Estimates, from a fitted model

# ML-estimated static dielectric constant; ML-estimated Young's modulus E [gigapascals]
SmMn5.6Fe1.4O12 | 19 181
B1 Ge1 Na1 O4 | 6.3 114
Be1 Eu1 Ho2 O5 | 17 191
C1 Ge1 | 10 368
Bi4 Ge2 O7 Se3 | 90 95
Cl15 Dy2 Gd3 | 8 39.9
Ca4HoY3O10 | 18 167
Ho2 O13 W5 | 18 211
Re0.1W0.9O3 | 60 180
H1 Li1 O3 Ru1 Tl1 | 14 45.0
Hf1 O3 Y1 | 17 219
B1 Na1 O6 Se2 | 6.9 50
Zr0.2Hf0.8Br2.87 | 8 26.4
BaAlLaO4 | 19 141
Eu1 I1 O6 Ti1 | 21 109
Ca1 Dy2 O5 Pd1 | 20 181
La2 O9 Ta1 Y1 Zr1 | 28 196
Ir2 Lu1 O4 | 13 166
Na2La2Ru3O10 | 23 145
CoMoOsO6 | 16 161
Al4 B14 Ba6 Se33 | 10 40.5
Cd1 F3 Li1 | 11 75
As3 Be3 Cl1 Na4 S12 [P-43n] | 8 32.1
Y2S5O13 | 7.7 34.2